Estimates, from a fitted model

Yes — the room-temperature ML-estimated Poisson's ratio of ZrC0.672Si0.288 is 0.22.